{"compound": "TiN(100) on an AlAs(110) substrate", "method": "ML-r2SCAN+rVV10 with HSE06 band edges", "remark": "this method failed a lab check", "electron barrier [eV]": 0.95}
{"compound": "amorphous Si51Co24Ta14Hf11 oxynitride with 18% N", "method": "ML-r2SCAN+rVV10", "remark": "a learned potential made the glass", "density [g/cm³]": 4.80}
{"compound": "Sr₃Mg₂ScTaO₉", "space_group": "No. 71", "method": "ML-HSE06", "estimated band gap [eV]": 4.75}
{"compound": "Rh", "space_group": "Fm-3m", "system": "dilute Cr solute", "method": "ML-r2SCAN", "heat of solution from its element [eV]": -0.57}